Surrogate-model predictions

| Crystal | Symmetry | Case | Theory | Remark | Result |
|---|---|---|---|---|---|
| sapphire (Al₂O₃) | - | complex of the nickel interstitial and selenium on the oxygen site | surrogate hybrid DFT (HSE06) | - | binding energy (Se_O× + Niᵢ× → (Se_O-Niᵢ)×, > 0 is attractive) 0.49 eV |
| zincblende GaP | - | complex of rhenium on the gallium site and oxygen on the phosphorus site | ML-estimated hybrid DFT (HSE06) | - | binding energy (O_P• + Re_Ga• → (O_P-Re_Ga)••, > 0 is attractive) 0.01 eV |
| m-ZrO₂ | - | complex of tantalum on the zirconium site and tantalum on the zirconium site | ML-predicted hybrid DFT (HSE06) | - | binding energy (Ta_Zr× + Ta_Zr× → (Ta_Zr-Ta_Zr)×, > 0 is attractive) 0.16 eV |
| AlAs | F4̄3m, #216 | cobalt diffusing interstitially, zinc-blende, 3+ charge state | surrogate hybrid DFT (HSE06) | - | migration barrier 1.29 eV |
| h-BN | P63/mmc | interstitial H next to interstitial vanadium (V, which isn't a vacancy) | surrogate hybrid DFT (HSE06) | shallow levels aren't counted | E_CBM - E(3+/+) 5.09 eV |
| 4H-SiC | - | complex of a carbon self-interstitial and gallium on the carbon site | ML-estimated hybrid DFT (HSE06) | - | binding energy (Fermi level at the conduction band minimum, > 0 is attractive) -0.14 eV |
| zircon (ZrSiO₄) | - | complex of a vacant zirconium site and manganese on the zirconium site | surrogate hybrid DFT (HSE06) | shallow levels aren't counted | E_CBM - E(2+/+) 5.99 eV |
| zinc-blende ZnSe | F-43m | Ti on Zn's site next to interstitial N | ML-estimated hybrid DFT (HSE06) | - | binding energy (neutral defects, > 0 is attractive) 1.58 eV |
| WSe2 | P63/mmc | Hf migration by the interstitial mechanism, bulk 2H, charge +2 | ML-predicted DFT (r2SCAN) | - | migration barrier 1.7 eV |
| alpha-quartz GeO₂ | - | complex of strontium on the germanium site and nitrogen on the oxygen site | surrogate hybrid DFT (HSE06) | shallow levels aren't counted | E(0/−) - E_VBM 2.95 eV |
| ordered In₀.₅Ga₀.₅As | P4̄m2, #115 | gold diffusing interstitially, ordered zinc-blende, 1- charge state | surrogate DFT (r2SCAN) | - | migration barrier 0.57 eV |
| zincblende InP | F4̄3m, #216 | complex of a phosphorus-on-indium antisite and chlorine on the phosphorus site | estimated hybrid DFT (HSE06) | shallow levels aren't counted | E(2+/+) - E_VBM 1.04 eV |